ML-DFT (r2SCAN) gives AgRhO<sub>2</sub> in R-3m, rhombohedral an electron band mass of 0.52 mₑ.
ML-hybrid DFT (HSE06) gives CeV<sub>5</sub>O<sub>14</sub> in Pmna, orthorhombic a predicted electronic band gap of 1.48 eV.
an ML model of the study of adsorption in HSE06+D4 (starting from r2SCAN's structures) predicts that TlPSeS<sub>2</sub>(110) in Immm, orthorhombic has a H* adsorption energy ΔE<sub>ads</sub> (hybrid DFT, HSE06+D4) of 0.80 eV.
ML-hybrid DFT (HSE06) predicts that Pb2CeAl3O8 in Pn-3m has a high-frequency dielectric constant ε<sub>∞</sub> of 3.54.
ML-r2SCAN+rVV10 with HSE06 band edges gives a missing calcium atom in Ca<sub>5</sub>Sn<sub>2</sub>P<sub>6</sub> in Pbam, orthorhombic (remark: further charges may be stable) a (0/−) CTL above the VBM of 0.10 eV.
ML-r2SCAN+rVV10 gives C<sub>3</sub>H<sub>2</sub>Cl<sub>3</sub>N<sub>3</sub> in P2<sub>1</sub>/c, monoclinic a heat of formation of -0.06 eV atom⁻¹.
ML-r2SCAN+rVV10 predicts that SrAu<sub>2</sub>O<sub>4</sub> (110)/hexagonal GaN (11-20) (remark: this method failed a lab check) has a work of separation of 1.84 J m-2.
ML-DFT (r2SCAN) gives Fe<sub>4</sub>CoSi<sub>2</sub>Ir<sub>4</sub> in Im-3m, cubic a room-temperature resistivity of 19.3 μΩ-cm.
ML-DFT (r2SCAN) gives calcium in tantalum at 800 K a ΔG<sub>seg</sub> (bulk → GB) of -1.16 eV.
ML-DFT (r2SCAN) predicts that La3RuPd2 in P4/mmm has an unscreened plasma frequency of 3.95 eV.
ML-r2SCAN+rVV10 with HSE06 band edges gives the Pt (001)/C (110) (diamond structure) interface an n-SBH of 3.99 eV.
ML-r2SCAN and r2SCAN+rVV10 gives KCoIrS<sub>3</sub> in P-1, triclinic a static dielectric constant κ of 12.4.